Compound & Symmetry & Case & Method & Wigner coherence term as a percentage of total κ$_L$ \\
\hline
Fe11SnBi3P3O30 & C2 & at 300 K & ML-r²SCAN+U & 28.9 \\
AgMg2InSe4 & Pm & at 300 K & ML-r2SCAN & 10.1 \\
BaSrZnAs2 & Cmc21 & at 300 K & ML-r²SCAN+rVV10 & 9.1 \\
FeCoBr$_4$ & Cmmm & 300 K & ML-r²SCAN+U & 4.6 \\
ordered Cs$_{1.5}$Rb$_{0.5}$Si$_{0.125}$Ge$_{0.875}$Pb & P-1 & 300 K & ML-r2SCAN & 40.2 \\
K$_2$Zn$_2$Be$_2$Si$_3$S$_{11}$ & Imma & 300 K & ML-r2SCAN & 32.3 \\
La$_2$HfSn$_3$F$_{22}$ & Pbcn & 300 K & ML-r2SCAN & 42.6 \\
Zn$_2$GaO$_2$(BO$_3$) & Pbam & 300 K & ML-r2SCAN & 10.9 \\
MnGa$_2$TeS$_3$ & P1 & 300 K & ML-r²SCAN+rVV10 & 0.5 \\
AgCa$_2$F$_5$ & Cmcm & 300 K & ML-r2SCAN & 18.2 \\
LaLiTe2 & P-421m & at 300 K & ML-r²SCAN+rVV10 & 7.0 \\
K$_2$AgTaS$_4$ & Pmm2 & 300 K & ML-r²SCAN+rVV10 & 38.0 \\